Rough figures, taken from calculations and perturbed at random

| Compound | Space group | Case | Theory | Remark | Result |
|---|---|---|---|---|---|
| bixbyite Y2O3 | Ia-3 | In_{i} migration, q=+1 | approximate r2SCAN | - | energy barrier for three-dimensional migration 0.3 eV |
| o-HfO2 | Pca2_1 | silicon–zirconium complex (Si_{Hf}–Zr_{Hf}) | approximate HSE06 | - | binding energy ((Si_{Hf}–Zr_{Hf})′ from Si_{Hf}′ + Zr_{Hf}^×, > 0 is attractive) -0.23 eV |
| bcc Mo | Im-3m | palladium–vacancy pair moving on the molybdenum sublattice | approximate r2SCAN | - | energy barrier for three-dimensional migration 1.68 eV |
| cubic Sc2O3 | - | nitrogen–zirconium complex (N_{O}–Zr_{Sc}) | approximate HSE06 | - | transition level (0/2−) above E_v 5.1 eV |
| BN | F-43m | carbon–oxygen complex (C_{B}–O_{N}) | approximate HSE06 | C_B–O_N(-3) has rearranged away from the named sites; some electrons of C_B–O_N(-3) may be the host's own | transition level (−/3−) above E_v 5.75 eV |
| β-Ga2O3 | C2/m | tin–oxygen complex (Sn_{Ga}–O_{i}) | approximate HSE06 | - | binding energy ((Sn_{Ga}–O_{i})′ from Sn_{Ga}^• + O_{i}′′, > 0 is attractive) 0.68 eV |
| diamond-cubic Si | Fd-3m | Ga_{i} migration, q=+1 | approximate r2SCAN | - | energy barrier for three-dimensional migration 1.61 eV |
| zinc-blende GaP | F-43m | Zn on Ga's site next to a vacancy of P | approximate HSE06 | v_P(-3) can rearrange into a lower defect; v_P can rearrange into a lower defect; a lower state of v_P(-3) may be missing | binding energy (E_F at the CBM, > 0 is attractive) -0.82 eV |
| TiC | Fm-3m | Ni migration by the vacancy mechanism, rock-salt, on Ti's site, paired with a vacancy of Ti | approximate r2SCAN | The search reached its limit of time before it had tried every likely hop, so a lower path is likelier than usual; The C atoms round a vacancy of Ti can bond to each other in many ways, of which a search meets only some | energy barrier for three-dimensional migration 5.94 eV |
| 2H-WSe2 | - | rhenium–vacancy complex (Re_{W}–Vac_{W}) | approximate HSE06 | at or just beyond a band edge in HSE06 | triple acceptor level (2−/3−) below E_c -0.38 eV |
| HfZrO4 | Pc | gallium–silicon complex (Ga_{Hf}–Si_{Hf}), an ordered alloy | approximate HSE06 | - | acceptor level (0/−) above E_v 1.62 eV |
| zinc-blende InP | F-43m | Mg on In's site next to P on In's site | approximate HSE06 | - | binding energy ((Mg_{In}–P_{In})^• from Mg_{In}′ + P_{In}^••, > 0 is attractive) 1.06 eV |